Estimated by a model fitted to DFT

crystal, functional, remark, work of separation [J/m²]
rhombohedral GeTe (11-20)/NaNO3 (0001), surrogate r²SCAN+rVV10, -, 0.24
ZrSi (010)/NaMgF3 (010), surrogate r²SCAN+rVV10, this method failed a lab check: work of separation, 0.66
Bi2Ru2O7 (110)/TiRu (110), surrogate r²SCAN+rVV10, -, 4.12
Cmcm Hf3AlN(001) on Fm-3m PtSn2(110), surrogate r²SCAN+rVV10, -, 2.35
I4/m Nb5Se4(100) on Fm-3m Ag(111), surrogate r²SCAN+rVV10, -, 0.66
P-6m2 WC(10-10) on F-43m InP(111)A, surrogate r²SCAN+rVV10, this method failed a lab check: work of separation, 1.98
interface between Fe (110) and MoC (10−10), surrogate r²SCAN+rVV10, "this method has passed no lab check, and failed one on pairs that react", 5.58
Fd-3m NdMg2(100) on Fd-3m Si(100), surrogate r²SCAN+rVV10, this method failed a lab check: work of separation, 2.71
Pm-3m ScPt3(100) on Pa-3 FeS2(100), surrogate r²SCAN+rVV10, this method failed a lab check: work of separation, 2.37
Pm-3m LaZn(110) on Pm-3n V3Si(110), surrogate r²SCAN+rVV10, -, 3.04
Co2FeAl (110)/Ta2C (01-11), surrogate r²SCAN+rVV10, -, 3.91
TiW (111) [bcc (111)]/CaMg2Sb2 (0001), surrogate r²SCAN+rVV10, this method failed a lab check: work of separation, 2.55
Fm-3m KF(100) on Fm-3m Be2C(111), surrogate r²SCAN+rVV10, -, 0.54
Pm-3m LaPd3(100) on I4/mmm Ca4Bi2O(001), surrogate r²SCAN+rVV10, this method failed a lab check: work of separation, 1.66
CaCd2P2 (10-11)/Y6WO12 (11-20), surrogate r²SCAN+rVV10, -, 0.91
Yb (111)/CaCN2 (11-20), surrogate r²SCAN+rVV10, this method failed a lab check: work of separation, 0.98
Pm-3m ErMg(110) on P4/mmm TiAl(001), surrogate r²SCAN+rVV10, -, 2.96
CuPd(110) on OsO2(101) (rutile structure), surrogate r²SCAN+rVV10, "this method has passed no lab check, and failed one on pairs that react", 1.99
Po (100)/YPtSb (100), surrogate r²SCAN+rVV10, this method failed a lab check: work of separation, 1.2
LaS (100)/YNi2 (111), surrogate r²SCAN+rVV10, -, 1.87
Ag (111)/Ba3SnO (100), surrogate r²SCAN+rVV10, -, 1.47
NbRu (111)/AlP (111)B, surrogate r²SCAN+rVV10, this method failed a lab check: work of separation, 3.47
interface between Pd (001) and MgO (001), surrogate r²SCAN+rVV10, this method failed a lab check: a work of adhesion's change between two substrates, 1.04
R-3m Sb(0001) on Pm-3m PdCu3(100), surrogate r²SCAN+rVV10, -, 1.66